compound, space group, method, ε(0)
CuAu₂O₄, "Fddd, no. 70", ML-r2SCAN meta-GGA, 9.3
CeOF₂, "Pca2₁, no. 29", ML-r²SCAN and r²SCAN+rVV10, 18.3
MgCd₂O₃, "Cmc2₁, no. 36", ML-r²SCANh, 8.2
Mn2Sn2O5, Pc, "ML-r²SCAN+U, with HSE06's ε∞", 18.6
YZnAsO, "R3̄m, no. 166", ML-r2SCAN meta-GGA, 19.1
Tm2BeS4, Pnma, ML-r2SCAN meta-GGA, 12.6
ZrCrCo₃O₁₆F₁₂, "C2/m, no. 12", ML-r²SCAN+U and HSE06, 6.49
Al2TeSe4, I4/m, ML-r²SCAN and r²SCAN+rVV10, 16.5
Cs₂RbVO₄, "P2₁/m, no. 11", ML-r2SCAN meta-GGA, 8.5
Ga₃Bi₃SeO₁₁, "P1, no. 1", ML-r2SCAN meta-GGA, 30.2
LiAs₂TaO₆, "C2, no. 5", ML-r2SCAN meta-GGA, 12.0
Fr₂NaAlP₂, "C2/c, no. 15", ML-r²SCAN and r²SCAN+rVV10, 12.5
Sm₂MgSnO₆, "P2₁/c, no. 14", ML-HSE06 hybrid DFT, 17.0
ordered Sr₀.₇₅Ca₀.₂₅S, "P4/mmm, no. 123", ML-r²SCANh, 11.1
InGa₂Se₄, "P3̄m1, no. 164", ML-r2SCAN meta-GGA, 11.2
SrB₂O₄ (strontium metaborate), "P2₁/c, no. 14", ML-r2SCAN meta-GGA, 8.6
K4Cr3CoF16, P-3m1, ML-r²SCAN+U and HSE06, 6.42
ordered BaSr₀.₈₇₅Ca₀.₁₂₅In₂Se₅, "P6₃, no. 173", ML-r²SCAN and r²SCAN+rVV10, 12.8
SrCoAsO5, C2/c, ML-r²SCAN+U and HSE06, 15.4
Al₄Te₂PbS₈, "I4̄m2, no. 119", ML-r2SCAN meta-GGA, 20.1
SnPdSi₂O₆, "Pmn2₁, no. 31", ML-r²SCAN+U and HSE06, 7.0
LiLaS₂, "P3m1, no. 156", ML-r2SCAN meta-GGA, 12.5
CaCrSi₂O₆, "C2/c, no. 15", ML-r²SCAN and HSE06, 8.2
YCoO₃ (yttrium cobaltite), "Pm3̄m, no. 221", ML-r²SCAN+U, 52.2
ordered Mg₀.₅Zn₀.₅Se, "I4̄2d, no. 122", ML-r²SCAN and r²SCAN+rVV10, 7.8
MgHgTe2, I-42d, ML-r²SCAN and r²SCAN+rVV10, 12.6
Mg₂ZrV₂O₆, "Pnma, no. 62", ML-r²SCAN+U and HSE06, 12.6
CsNa₃UO₅, "C2/m, no. 12", ML-r2SCAN meta-GGA, 9.6
BaAgNbSe₄, "P2₁/m, no. 11", ML-r2SCAN meta-GGA, 11.8
Mn₂CdGeP₈C₂Se₁₀, "Pm, no. 6", ML-r2SCAN meta-GGA, 9.6
AgInTeO, "Cc, no. 9", ML-r²SCAN and r²SCAN+rVV10, 13.9
ZnGa₂VO₆, "C2/c, no. 15", ML-r²SCAN+U and HSE06, 15.8